Machine-learning estimates, not calculations

With ML-r2SCAN+rVV10, we obtain for trigonal Ti$_2$O (0001) on top of orthorhombic V$_3$B$_4$ (001) a work of separation of 5.06 J/m^2. With ML-r2SCAN+rVV10, we obtain for cubic TiC (100) on top of tetragonal NiF$_2$ (100) (remark: this method failed a lab check: work of separation) a work of separation of 1.52 J/m^2. Calculations on Cmcm YGe3(001) on P-6m2 TaN(10-11) with ML-r2SCAN+rVV10 yield a work of separation of 3.13 J/m^2. Calculations on Fm-3m Ag(100) on I-42d MgSiAs2(001) with ML-r2SCAN+rVV10 (remark: this method failed a lab check: work of separation) yield a work of separation of 1.42 J/m^2.